Estimates, from a fitted model

For each compound: ML-estimated fundamental band gap [eV]; ML-estimated shear modulus [GPa]
Al0.3CdGa1.7O4: 3.70, 62
SmZn₂.₁Ba₀.₉P₃: 0.60, 38.4
Rb₄PbO₄: 2.31, 11.6
Sm₂Hf₀.₉₂Zr₀.₀₈S₅: 1.53, 44.4
MgCu₂GeSe₄: 1.61, 23.4
tetragonal Rh₂S₀.₀₁Se₈.₉₉Cl₆ (I4₁/a, tetragonal): 1.59, 8.9
EuBSO₂: 2.42, 33.9
KNdO₂: 5.07, 45.1
K₂SnAs₁.₉₆Te₀.₀₄S₆: 1.85, 12.3
orthorhombic Ba₀.₀₅Sr₂Pb₀.₉₅O₄ (Pbam, orthorhombic): 1.92, 48.9
Pr3SO7: 5.10, 42.9
RuAsSe: 0.99, 98
orthorhombic MgBiSbS₄ (Pnma, orthorhombic): 1.40, 19.5
BaMg₂AlN₃: 2.96, 63
Ni₀.₈₉Mn₀.₁₁O: 3.71, 87
orthorhombic Rb₂CdSi₃Se₈ (P2₁2₁2₁, orthorhombic): 2.76, 10.6